Surrogate-model predictions

Q: What does ML-predicted r2SCAN+rVV10 give for Li(110)/InTaO₄(1̄11) (remark: this method failed a lab check: a work of adhesion's change between two substrates)?
A: The interface separation energy is 2.51 J/m2.

Task: estimate the ML-predicted r2SCAN+rVV10 result for I41/amd Sn(100) on Pm-3m ZrRh3(111).
Answer: work of separation per unit area 2.99 J/m2